Approximate values: calculated results with some random noise added.

Turning to Sn replacing In paired with an In vacancy defect in indium gallium zinc oxide (P2/m, long-range-ordered alloy) (remark: Sn_In–v_In(+2) can rearrange into a lower defect; the host may rearrange around Sn_In–v_In(+2); a lower state of Sn_In–v_In(+2) may be missing; the host may rearrange around Sn_In–v_In(+1)), the approximate HSE06 hybrid DFT transition level below conduction band (+2/+1) amounts to about 2.0 eV.
Going by approximate r2SCAN+rVV10 with HSE06 band edges, the conduction offset (film less substrate) for a tetragonal Ag$_2$BaGeS$_4$(001)/orthorhombic Ca$_2$Sn(100) heterostructure should be -0.60 eV.
The predicted partition energy (inside Ge less inside Si) for an interfacial Tl_Ge or Tl_Si defect in the Ge/Si(001) heterostructure (1.69·10¹⁴ at./cm²), using approximate r2SCAN meta-GGA, is -0.49 eV.
Here the transition level above valence band (-1/-2) for Ga replacing Al paired with a N vacancy defect in aluminium nitride is given by approximate r2SCAN meta-GGA as about 4.92 eV.
This section concerns Hf replacing Ge paired with P replacing Ge in alpha-quartz germanium(IV) oxide (P3$_1$21) (remark: the host may rearrange around Hf_Ge–P_Ge(-1)), whose transition level above valence band (+1/-1) in approximate HSE06 hybrid DFT is 5.6 eV.
The segregation energy (from the interior of Si0.5Ge0.5) for boron substituted for germanium or silicon at the interface of Si$_{0.5}$Ge$_{0.5}$ grown on Si(001) (1.69·10¹⁴ at./cm²) (remark: the alloy is an ordered stand-in), according to approximate HSE06 hybrid DFT, is about 0.01 eV.
Based on approximate r2SCAN+rVV10 with HSE06 band edges, the conduction offset (film less substrate) for a M-LiTa$_3$O$_8$(010)/trigonal Li$_2$ZrF$_6$(10-10) heterostructure is estimated at about -1.17 eV.
With the approximate r2SCAN meta-GGA functional, the segregation energy (from the interior of Ge) for Sb in place of Ge or Si at the interface of Si0.5Ge0.5 on Ge(001) (1.55×10¹⁴ per cm²) (remark: the alloy is an ordered stand-in) works out to about -0.12 eV.
For reference, the approximate HSE06 hybrid DFT metastable transition level below conduction band (+1/0) for B replacing Ga paired with an As vacancy defect in gallium monoarsenide (remark: B_Ga–v_As can rearrange into a lower defect) is 0.42 eV.
With the approximate HSE06 hybrid DFT functional, the migration barrier (in all three dimensions) for Ge migration by the interstitial mechanism in Y2O3 (Ia-3, bixbyite, charge +4) works out to 2.0 eV.
Note that the approximate r2SCAN meta-GGA top of the highest hop in which the guest moves for diffusion of Ti-site W via Ti vacancies in anatase titanium(IV) oxide (q=-2) is about 2.30 eV.
Estimated hole barrier for a W$_5$Si$_3$ contact to Si(111) (remark: this method failed its lab check) (approximate r2SCAN with HSE06 band edges): 0.66 eV.
For O substituting for As or P at the In$_{0.5}$Ga$_{0.5}$As/InP(001) interface (1.43·10¹⁴ at./cm²), the approximate HSE06 hybrid DFT segregation energy (from the interior of In0.5Ga0.5As) is -0.22 eV.
Approximate PBE0 puts the transition level above valence band (-3/-4) for La replacing Zr paired with W replacing Hf in hafnium zirconate (Pc, long-range-ordered alloy) (remark: some electrons of La_Zr–W_Hf(-4) may be the host's own) at about 5.2 eV.
The table lists the approximate HSE06 with spin–orbit coupling shift of the electron barrier for B for Si in plane 2 (site 4, with 3 Ti and 3 Si as neighbours) at a contact of amorphous Ti0.50Si0.50 on Si, sample 14 as about 0.2 eV.
The short answer is that the approximate HSE06 hybrid DFT top of the highest hop in which the guest moves for diffusion of Zr-site Ti via Zr vacancies in monoclinic zirconium(IV) oxide (q=-4) is 2.22 eV.
With the approximate r2SCAN+rVV10 functional, the work of separation for a tetragonal CdGeAs$_2$(100)/h-YInO$_3$(11-20) stack works out to about 0.86 J/m².
